Estimates, from a fitted model

The ML-estimated ΔH_f characteristic of molybdenum monocarbide is -0.18 eV/at..
The ML-estimated band gap characteristic of ZnZr0.01Ti0.99O3 is 3.3 electron volts.
The ML-estimated ΔH_f characteristic of W0.79Al0.21B2 is -0.49 eV/at..
The ML-estimated lattice component of the thermal conductivity characteristic of Ca3AlSb3 is 1.3 W/(m K).
The ML-estimated atomic volume Ω characteristic of monoclinic Cs2NaBiB2O6 [P21/c] is 16.62 Å³ per atom.
The ML-estimated band gap characteristic of Pd0.18Li0.82GaO2 is 4.4 electron volts.
The ML-estimated hardness H characteristic of Ge2In11 is 0.60 GPa.
The ML-estimated work function Φ characteristic of Ta0.7Te0.3 is 3.47 electron-volts.